Values estimated by a neural network for known or invented materials (not first-principles results).

1. V3Ir/N-terminated diamond(001): ML-r2SCAN with HSE06 band edges (remark: this method failed a lab check) Schottky barrier height for electrons 3.3 eV
2. HfSi on AlN(0001): ML-r2SCAN with HSE06 band edges (remark: this method failed a lab check) Schottky barrier height for electrons 2.5 eV
3. Ni2In/c-BN(001): ML-r2SCAN with HSE06 band edges (remark: this method failed a lab check) Schottky barrier height for electrons 3.4 eV
4. Pt3Pb/ZnO(000-1): ML-r2SCAN with HSE06 band edges (remark: this method failed a lab check) Schottky barrier height for electrons 0.7 eV
5. Zr5Si3/GaN(10-10): ML-r2SCAN with HSE06 band edges (remark: this method failed a lab check) Schottky barrier height for electrons 0.8 eV
6. PtTe2 on AlGaN2(000-1): ML-r2SCAN with HSE06 band edges (remark: this method failed a lab check) Schottky barrier height for electrons 2.8 eV
7. LaC2 on AlGaN2(10-10): ML-r2SCAN with HSE06 band edges (remark: this method failed a lab check) Schottky barrier height for electrons 1.8 eV
8. Ti3Pt5/α-Ga2O3(0001): ML-r2SCAN with HSE06 band edges (remark: this method failed a lab check) Schottky barrier height for electrons 0.5 eV